Estimated by a model fitted to DFT

| crystal | functional | remark | result |
|---|---|---|---|
| Sn(100) coating on rock salt-structured NaF(001) | surrogate r²SCAN+rVV10 | this method failed a lab check: a work of adhesion's change between two substrates | work of interfacial separation per unit area 0.25 J/m² |
| ScS(100)/Cu$_3$Ge(001) | surrogate r²SCAN+rVV10 | - | interface separation energy 1.39 J/m² |